Output of a DFT surrogate for known or invented materials (not simulated directly):

ML-r²SCAN+rVV10 gives MgAgBiTe3 [Pnma, orthorhombic] an electron effective mass of 0.34 electron masses.

ML-r2SCAN meta-GGA gives LaTiClF6 [P6_3/mmc, hexagonal] an electron effective mass of 15.7 electron masses.

ML-r²SCAN+U gives beta-NiUO4 an electron effective mass of 10.5 electron masses.

ML-r²SCAN+rVV10 predicts that C16H15AgClN3 [P-1, triclinic] has an electron effective mass of 6.1 electron masses.

ML-r2SCAN meta-GGA gives K2SeF6 [P-3m1] an electron effective mass of 1.79 electron masses.

ML-r²SCAN+rVV10 gives RbCu2Br3 [Pnma, orthorhombic] an electron effective mass of 0.34 electron masses.

ML-r2SCAN meta-GGA gives Ra2Mg5Ti3O6F14 [Cc, monoclinic] an electron effective mass of 15.4 electron masses.

ML-r²SCAN+rVV10 gives KCrGeSe3 [P21/m] an electron effective mass of 1.12 electron masses.

ML-r²SCAN+rVV10 predicts that C2H4CdN8O2 [P-1, triclinic] has an electron effective mass of 7.0 electron masses.

ML-r2SCAN meta-GGA predicts that Ba3Sr2MgH6F18 [P-1, triclinic] has an electron effective mass of 0.58 electron masses.

ML-r²SCAN+rVV10 gives Ca9As4S15 [R3m] an electron effective mass of 0.70 electron masses.

ML-r²SCAN+U gives Ba3Co2TeO9 [C2/m, monoclinic] an electron effective mass of 10.0 electron masses.

ML-r²SCAN+rVV10 predicts that BiBr2Cl [C2/m] has an electron effective mass of 0.70 electron masses.

ML-r2SCAN meta-GGA predicts that CsKLiTlF6 [Fm-3m, cubic] has an electron effective mass of 0.85 electron masses.

ML-r2SCAN meta-GGA gives Ba2Mg3O5 [P4/nmm, tetragonal] an electron effective mass of 0.58 electron masses.

ML-r²SCAN+rVV10 gives Ba4CeS6 [R-3c] an electron effective mass of 32 electron masses.

ML-r²SCAN+U+rVV10 predicts that Rb3V2Br9 [P6_3/mmc, hexagonal] has an electron effective mass of 7.4 electron masses.

ML-r²SCAN+U gives Ca2NbTiO6 [P2_1/c, monoclinic] an electron effective mass of 0.90 electron masses.

ML-r2SCAN meta-GGA gives Cs2Sr2SiO6 [C2/m] an electron effective mass of 0.92 electron masses.

ML-r2SCAN meta-GGA predicts that CsBaTa2O6F [P4/mmm, tetragonal] has an electron effective mass of 0.51 electron masses.

ML-r²SCAN+rVV10 predicts that Cs5SnAs3 [Amm2, orthorhombic] has an electron effective mass of 0.83 electron masses.

ML-r²SCAN+rVV10 gives Tl5I3Br2 [C2/m] an electron effective mass of 0.36 electron masses.

ML-r²SCAN+rVV10 predicts that RbYTe4 [P4/nbm, tetragonal] has an electron effective mass of 0.54 electron masses.

ML-r2SCAN meta-GGA predicts that BaGa(BS3)F2 [P6_3/m, hexagonal] has an electron effective mass of 0.63 electron masses.